Estimated by a model fitted to DFT

Within ML-predicted r2SCAN, Hf(i) carrying total charge +4 in orthorhombic YF3 is found to have a migration barrier of 2.3 eV.
Within ML-r2SCAN, Ge-site Ga with an adjacent Ge vacancy, q = -1 in Ge (diamond-cubic) is found to have a migration barrier of 0.97 eV.
Cr interstitial, q = +1 in TiO2 (anatase) was studied in ML-r2SCAN, where its migration enthalpy equals 0.81 eV.
Within ML-estimated r2SCAN, Al-site Cd with an adjacent Al vacancy in Al (Fm-3m) (fcc) is found to have a migration barrier of 0.78 eV.